# Estimates from a network trained on simulations for materials that may not exist (not simulated directly)

crystal & symmetry & functional & remark & result \\
\hline
amorphous Al65Cr22Si13 oxynitride with 50% N & - & ML-r²SCAN+rVV10 & a learned potential made the glass & mass density ρ_m 3.5 g/cm3 \\
MoCoPd2 & I4/mmm & ML-r2SCAN meta-GGA & - & estimated band gap 0.0 eV \\